* amorphous Si₂₆.₉Ge₁₀Y₁.₅O₃₂.₆N₂₈.₉: ML-r2SCAN (remark: a learned potential made the glass) static dielectric constant ε0 7.4